Values estimated by a neural network (not calculations)

With ML-r²SCAN+rVV10 with HSE06 band edges, we obtain for Ca(111) in contact with LaInO₃(100) (orthorhombic perovskite structure) an n-SBH of 0.6 eV.
With ML-r²SCAN, we obtain for Zr20MoBi11 (space group Amm2) a predicted Eg of 0.0 eV.
With ML-r²SCAN+rVV10, we obtain for amorphous Si24Zn5Te71 (remark: a learned potential made the glass) a mass density of 4.7 g/cm^3.
Calculations on the (001) surface of W₂Lu₂O₉ (space group Cmce, No. 64) (from the bulk band edges) with ML-HSE06 yield a valence band maximum below the vacuum level of 8.8 eV.
With ML-r²SCAN, we obtain for the (012) surface of TiAgF₆ (space group P1̄, No. 2) (from the bulk band edges) a valence band maximum below the vacuum level of 9.0 eV.
With ML-r²SCAN, we obtain for CoV₉Al₉SrN₁₈ (space group C2/m, No. 12) an E_form of -1.3 eV per atom.
With ML-r²SCAN, we obtain for a neutral nickel monovacancy in Cr₂Si₃Ni₂Pt₃ (space group P4̄m2, No. 115) (Ni-rich limit) a defect formation enthalpy ΔHf of 1.1 eV.
With ML-HSE06, we obtain for SnCuNd₃S₇ (space group P6₃, No. 173) (remark: 4f levels left out) a predicted Eg of 2.7 eV.
Calculations on CeLa₂Tl₃Se₆ (space group C2/m, No. 12) with ML-r²SCAN+rVV10 yield an electron effective mass m* of 11 m₀.
Calculations on BaGeS₃ (space group P2₁/c, No. 14) with ML-r²SCAN yield a shear elastic modulus of 14 GPa.
Calculations on RhMn₂I₆O₁₁ (space group P2₁/c, No. 14) (at T = 300 K) with ML-r²SCAN+U yield an isotope-pure lattice thermal conductivity (LTC) of 1.5 W m⁻¹ K⁻¹.
With ML-r²SCAN+U, we obtain for TaCo₃O₈ (space group Cc, No. 9) a predicted Eg of 1.2 eV.